Output of a DFT surrogate for possibly hypothetical materials (not first-principles results).

Formula & Symmetry & System & Functional & Remark & Result \\
\hline
NaVO2F2 & P21 & Cl on O's site & ML-r²SCAN with HSE06 band edges & further charges may be stable & transition level above valence band (+1/0) 2.48 eV \\
Zr4FeNiAs2 & R-3, No. 148 & - & ML-r2SCAN meta-GGA & - & plasma frequency 2.00 eV \\
BaScCdTe3 & P2_1/c, No. 14 & - & ML-r2SCAN meta-GGA & - & electronic permittivity by r2SCAN 9.0 \\
TaTe2(20-1) (C2/m) on top of AlN(0001)A (P6_3mc) & - & - & ML-r²SCAN+rVV10 with HSE06 band edges & this method failed a lab check & electron barrier 2.21 eV \\
Nd6Zn5 & Immm & (105) surface & ML-RPBE & - & adsorption energy of S by RPBE -3.01 eV \\
Hg0.6875Cd0.3125S0.8125Se0.1875–Si1−xGex (x = 0.96875) heterointerface grown on CdS(001) & - & - & ML-HSE06 + SOC & this method failed a lab check & electron barrier from the first layer into the second 0.74 eV \\
CsMgS2 & R-3m, No. 166 & - & ML-r²SCAN+rVV10 & - & bulk modulus 37.3 GPa \\
KErW2O8 & C2/c & at 300 K & ML-r2SCAN meta-GGA & - & isotopically pure lattice thermal conductivity 2.67 W/(m K) \\
a-SiN0.562 (density 2.564 g/cm³) & - & - & ML-r2SCAN meta-GGA & a learned potential made the glass & static dielectric constant 12.8 \\
Mg3Ni3Ru & C2/m, No. 12 & - & ML-r2SCAN meta-GGA & - & formation energy -0.05 eV/atom \\
ZrTi3Ga & R3m, No. 160 & - & ML-r2SCAN meta-GGA & - & plasma frequency 2.31 eV \\
Ta3Nb3Ir2 & C2/m, No. 12 & - & ML-r²SCAN, quasi-harmonic to first order & - & mean linear thermal expansion at 300 K by r2SCAN 5.7 10⁻⁶/K \\